tetragonal platinum ruthenium antimonide (Pt<sub>15</sub>Ru<sub>4</sub>Sb) [P4/mmm, #123] / ML-DFT-r2SCAN / ρ<sub>0</sub> × λ 12.1 ×10⁻¹⁶ Ω m²
orthorhombic F<sub>2</sub>Rh<sub>3</sub>Ga<sub>2</sub> [Pmma, #51] / ML-DFT-r2SCAN / ρ<sub>0</sub> × λ 21.7 ×10⁻¹⁶ Ω m²
Sr3Mn3Au [Cmcm] / ML-DFT-r2SCAN / ρ<sub>0</sub> × λ 40.5 ×10⁻¹⁶ Ω m²
orthorhombic magnesium manganese hafnium selenide (MgMnHfSe<sub>4</sub>) [Imma, #74] / ML-DFT-r2SCAN / ρ<sub>0</sub> × λ 317 ×10⁻¹⁶ Ω m²
orthorhombic barium palladium fluoride (Ba<sub>4</sub>PdF) [Cmcm, #63] / ML-DFT-r2SCAN / ρ<sub>0</sub> × λ 48.4 ×10⁻¹⁶ Ω m²
monoclinic intermetallic Sc<sub>5</sub>Nb<sub>5</sub>Mo<sub>2</sub>Rh<sub>12</sub> [Cm, #8] / ML-DFT-r2SCAN / ρ<sub>0</sub> × λ 17.2 ×10⁻¹⁶ Ω m²
orthorhombic Sb<sub>4</sub>PtTe<sub>3</sub> [Cmmm, #65] / ML-r²SCAN+rVV10 / ρ<sub>0</sub> × λ 15.8 ×10⁻¹⁶ Ω m²
monoclinic intermetallic Sr<sub>3</sub>CaAg<sub>2</sub>Sn<sub>16</sub> [P2, #3] / ML-DFT-r2SCAN / ρ<sub>0</sub> × λ 29.9 ×10⁻¹⁶ Ω m²
tetragonal ZrSbSe [P4/nmm, #129] / ML-DFT-r2SCAN / ρ<sub>0</sub> × λ 18.0 ×10⁻¹⁶ Ω m²
orthorhombic intermetallic LaZnTiSn<sub>3</sub> [Pmma, #51] / ML-DFT-r2SCAN / ρ<sub>0</sub> × λ 31.2 ×10⁻¹⁶ Ω m²
trigonal intermetallic Sr<sub>2</sub>Ta<sub>3</sub>Ga [P-3m1, #164] / ML-DFT-r2SCAN / ρ<sub>0</sub> × λ 22.7 ×10⁻¹⁶ Ω m²
cubic nickel iron antimonide (Ni<sub>2</sub>FeSb) [Fm-3m, #225] / ML-DFT-r2SCAN / ρ<sub>0</sub> × λ 11.4 ×10⁻¹⁶ Ω m²
orthorhombic intermetallic SrLa<sub>3</sub>Pd<sub>4</sub> [Pmmm, #47] / ML-DFT-r2SCAN / ρ<sub>0</sub> × λ 15.2 ×10⁻¹⁶ Ω m²
rhombohedral CF<sub>6</sub>Sc<sub>8</sub> [R-3, #148] / ML-DFT-r2SCAN / ρ<sub>0</sub> × λ 46.3 ×10⁻¹⁶ Ω m²
monoclinic RaY3Mn3As2 [P2_1/c] / ML-DFT-r2SCAN / ρ<sub>0</sub> × λ 61.8 ×10⁻¹⁶ Ω m²
Hf2FeAl [P4/mmm] / ML-DFT-r2SCAN / ρ<sub>0</sub> × λ 20.2 ×10⁻¹⁶ Ω m²